Surrogate-model predictions

At the ML-predicted HSE06 level, the K_B-Zn_B pair in BN in F-43m shows a binding energy associated with K_B(-1) + Zn_B(-1) → K_B–Zn_B(-2) of -0.06 eV.

According to ML-predicted r2SCAN, Al interstitial [0] in α-quartz SiO2 has a migration energy of 0.92 eV.

According to estimated HSE06, a single Sr atom replacing Zr and Re on the Zr sublattice side by side in baddeleyite (ZrO2) has a binding energy (positive if they attract) (Re_Zr(-1) + Sr_Zr(-2) → Re_Zr–Sr_Zr(-3)) of -0.14 eV.

At the ML-predicted HSE06 level, Bi on Si's site next to interstitial Be in Si-I shows a pair binding energy (Bi_Si(+1) + Be_i(0) → Bi_Si–Be_i(+1)) of 0.5 eV.